# Approximate values from a learned model for real and hypothetical materials (not simulated directly)

amorphous As35Sn17Te48 was studied in ML-r²SCAN+D3 (remark: a learned potential made the glass), where its estimated gap without tail states equals 0.99 eV.
a-Si21.6Al7.2La5.8Sr1.4O64 was studied in ML-DFT (r2SCAN) (remark: a learned potential made the glass), where its estimated gap with tail states equals 4.40 eV.
Within ML-DFT (r2SCAN), a-Si15.4Ta9.9Mg6.9Al2.1O65.7 (remark: a learned potential made the glass) is found to have an estimated gap with tail states of 3.91 eV.
amorphous germanium-tellurium-selenium (25 at.% Ge, 61 at.% Te and 14 at.% Se) was studied in ML-hybrid DFT (HSE06) (remark: a learned potential made the glass), where its estimated gap without tail states equals 1.39 eV.
Within ML-hybrid DFT (HSE06), amorphous germanium-arsenic-antimony-selenium (6 at.% Ge, 15 at.% As, 6 at.% Sb and 73 at.% Se) (remark: a learned potential made the glass) is found to have an estimated gap without tail states of 2.09 eV.
Within ML-hybrid DFT (HSE06), amorphous germanium-antimony-tellurium-selenium (21 at.% Ge, 27 at.% Sb, 18 at.% Te and 34 at.% Se) (remark: a learned potential made the glass) is found to have an estimated gap without tail states of 1.51 eV.
Within ML-DFT (r2SCAN), a-La27.5Sc11.4Y3.4O46.2N11.5 (remark: a learned potential made the glass) is found to have an estimated gap with tail states of 2.66 eV.
Within ML-DFT (r2SCAN), amorphous S54As46 oxide (remark: a learned potential made the glass) is found to have an estimated gap with tail states of 3.47 eV.
amorphous Si96Mg4 oxynitride with 21% N was studied in ML-hybrid DFT (HSE06) (remark: a learned potential made the glass), where its estimated gap with tail states equals 4.86 eV.
amorphous Si9Ga9S82 was studied in ML-r²SCAN+D3 (remark: a learned potential made the glass), where its estimated gap without tail states equals 2.04 eV.
amorphous germanium-silicon-sulfur (19 at.% Ge, 12 at.% Si and 69 at.% S) was studied in ML-r²SCAN+D3 (remark: a learned potential made the glass), where its estimated gap without tail states equals 2.52 eV.
a-Ti18.1Sr13.2Si6.4O62.3 was studied in ML-DFT (r2SCAN) (remark: a learned potential made the glass), where its estimated gap with tail states equals 3.36 eV.
a-Si23.7Y6.1Ta3Ti1O66.2 was studied in ML-DFT (r2SCAN) (remark: a learned potential made the glass), where its estimated gap with tail states equals 3.86 eV.
amorphous Si75Y15Sc10 oxynitride with 35% N was studied in ML-DFT (r2SCAN) (remark: a learned potential made the glass), where its estimated gap with tail states equals 3.39 eV.
amorphous antimony-tellurium-selenium (17 at.% Sb, 15 at.% Te and 68 at.% Se) was studied in ML-r²SCAN+D3 (remark: a learned potential made the glass), where its estimated gap without tail states equals 1.02 eV.
a-Al17.1Si14.5Ta2.9Sr1.8O63.7 was studied in ML-DFT (r2SCAN) (remark: a learned potential made the glass), where its estimated gap with tail states equals 4.18 eV.
amorphous Ta49Ga40Mg11 oxide was studied in ML-hybrid DFT (HSE06) (remark: a learned potential made the glass), where its estimated gap with tail states equals 4.76 eV.
amorphous Y51Si37Ti7Al5 oxide was studied in ML-DFT (r2SCAN) (remark: a learned potential made the glass), where its estimated gap with tail states equals 3.65 eV.
amorphous arsenic-tellurium-sulfur (25 at.% As, 22 at.% Te and 53 at.% S) was studied in ML-hybrid DFT (HSE06) (remark: a learned potential made the glass), where its estimated gap without tail states equals 1.98 eV.
Within ML-r²SCAN+D3, amorphous germanium-silicon-tellurium-selenium (23 at.% Ge, 6 at.% Si, 18 at.% Te and 53 at.% Se) (remark: a learned potential made the glass) is found to have an estimated gap without tail states of 1.46 eV.
Within ML-hybrid DFT (HSE06), amorphous Sr63Si31Y6 oxide (remark: a learned potential made the glass) is found to have an estimated gap with tail states of 4.81 eV.
Within ML-hybrid DFT (HSE06), a-Si20.1Al15.8O64 (remark: a learned potential made the glass) is found to have an estimated gap with tail states of 5.78 eV.
amorphous germanium-silicon-tellurium (15 at.% Ge, 5 at.% Si and 80 at.% Te) was studied in ML-r²SCAN+D3 (remark: a learned potential made the glass), where its estimated gap without tail states equals 0.96 eV.
amorphous Ga10Sb6Ge58Se26 was studied in ML-hybrid DFT (HSE06) (remark: a learned potential made the glass), where its estimated gap without tail states equals 1.60 eV.
Within ML-hybrid DFT (HSE06), amorphous Al48Y34Si18 oxynitride with 29% N (remark: a learned potential made the glass) is found to have an estimated gap with tail states of 4.15 eV.
Within ML-r²SCAN+D3, amorphous silicon-arsenic-selenium (7 at.% Si, 12 at.% As and 81 at.% Se) (remark: a learned potential made the glass) is found to have an estimated gap without tail states of 1.71 eV.
a-Ge2SbSe2 was studied in ML-hybrid DFT (HSE06) (remark: a learned potential made the glass), where its estimated gap without tail states equals 1.49 eV.
amorphous germanium-arsenic-tellurium-selenium (13 at.% Ge, 13 at.% As, 13 at.% Te and 61 at.% Se) was studied in ML-r²SCAN+D3 (remark: a learned potential made the glass), where its estimated gap without tail states equals 1.56 eV.
amorphous arsenic-antimony-selenium-sulfur (12 at.% As, 12 at.% Sb, 54 at.% Se and 22 at.% S) was studied in ML-r²SCAN+D3 (remark: a learned potential made the glass), where its estimated gap without tail states equals 1.43 eV.
amorphous S56Sc44 oxynitride with 40% N was studied in ML-DFT (r2SCAN) (remark: a learned potential made the glass), where its estimated gap with tail states equals 2.72 eV.
amorphous gallium-arsenic-tellurium (20 at.% Ga, 21 at.% As and 59 at.% Te) was studied in ML-hybrid DFT (HSE06) (remark: a learned potential made the glass), where its estimated gap without tail states equals 1.42 eV.
Within ML-DFT (r2SCAN), a-Ga30.5Mg13.1O51.3N5.1 (remark: a learned potential made the glass) is found to have an estimated gap with tail states of 2.78 eV.